Every entry in this file is a machine-learned estimate of what the listed functional would return, not a calculated or measured result. Some random noise has been added.

For the total association energy (energy released when the vacancy and all dopants come together, all species neutral) of a monovacancy with one Mg and one Ga substituted in its first shell in silicon, ML-predicted HSE06 yields 3.7 eV.
[ML-predicted HSE06] The defect-pair binding energy for germanium with Co occupying one Ge site sitting right next to Au on a host lattice site (remark: all defects neutral) is 0.2 eV.
Result for the Bi2MgV cluster in Ge, ML-predicted HSE06 level, total binding energy (energy released on assembling the neutral cluster from isolated neutral defects): 5.2 eV.
Modelling one Au atom in an interstitial position as a nearest neighbour of a single C interstitial in Ge (Fd-3m) (remark: all defects neutral) with ML-predicted HSE06, one finds that the binding energy is about 1.41 eV.
The ML-predicted HSE06 data give the incremental interstitial binding energy for interstitial Ta held at a cluster of one B substituted next to a vacancy in germanium (remark: all defects neutral) as 4.3 eV.
Going by ML-predicted HSE06, the defect binding energy (pair and separate parts all uncharged, positive means bound) for the 1NN complex of W on the Si sublattice with substitutional Bi in Si (Fd-3m) should be about 1.7 eV.
Within the ML-predicted HSE06 approximation, the sequential binding energy (energy with which the preformed neutral cluster holds one further neutral interstitial) for a cluster of one Sn substituted next to a vacancy in Ge with the B_i defect attached takes the value 4.89 eV.
